Estimates for ideal, clean interfaces

ML-r2SCAN+rVV10 predicts that P6222 NbGe2(10-10) on P-4m2 AlGaAs2(100) [zincblende (110)] (remark: this method failed a lab check: work of separation) has a work of separation of 1.5 J m-2. ML-r2SCAN+rVV10 predicts that P-6m2 WN(10-12) on F-43m CuBr(110) (remark: this method failed a lab check: work of separation) has a work of separation of 1.7 J m-2. ML-r2SCAN+rVV10 gives Cmcm LaRh(001) on Fm-3m HoS(100) a work of separation of 1.5 J m-2. ML-r2SCAN+rVV10 predicts that cubic MgPd(110) on a cubic ZnTe(110) substrate (remark: this method failed a lab check: work of separation) has a work of separation of 1.1 J m-2. ML-r2SCAN+rVV10 predicts that Nb(110) on Al-ended Ta2AlC(0001) (211 MAX structure) (remark: this method has passed no lab check, and failed one on pairs that react) has a work of separation of 4.1 J m-2. ML-r2SCAN+rVV10 predicts that P6/mmm ThNi2(10-10) on P4/mmm PdHg(110) has a work of separation of 2.8 J m-2. ML-r2SCAN+rVV10 gives cubic Laves phase LuIr2(111) on a trigonal SnSe2(0001) substrate (remark: this method failed a lab check: work of separation) a work of separation of 3 J m-2. ML-r2SCAN+rVV10 gives R-3m KSmS2(10-11) on I-42d CuAlS2(110) a work of separation of 0.4 J m-2. ML-r2SCAN+rVV10 gives P-3m1 ZrTe2(0001) on P4/n SrBr2(100) (remark: this method failed a lab check: work of separation) a work of separation of 0.3 J m-2. ML-r2SCAN+rVV10 predicts that MgCu2-type ScNi2(100) on an orthorhombic Ag2GeO3(001) substrate (remark: this method failed a lab check: work of separation) has a work of separation of 3.4 J m-2. ML-r2SCAN+rVV10 predicts that Fm-3m Pb(111) on P4/mbm YB4(100) has a work of separation of 1.8 J m-2. ML-r2SCAN+rVV10 predicts that P-6m2 WN(0001) on R-3m TlBiS2(0001) (remark: this method failed a lab check: work of separation) has a work of separation of 1.1 J m-2. ML-r2SCAN+rVV10 gives monoclinic Nb2Se3(10-1) on a tetragonal TiGa3(112) substrate a work of separation of 0.9 J m-2. ML-r2SCAN+rVV10 gives cubic MgPd(111) on a trigonal PtSe2(0001) substrate a work of separation of 1.3 J m-2. ML-r2SCAN+rVV10 gives MgCu2-type HfMo2(100) on an orthorhombic HfSi(210) substrate a work of separation of 4.5 J m-2. ML-r2SCAN+rVV10 predicts that Fd-3m Pd13Te3(100) on P42/mnm NiF2(110) (remark: this method failed a lab check: work of separation) has a work of separation of 0.9 J m-2.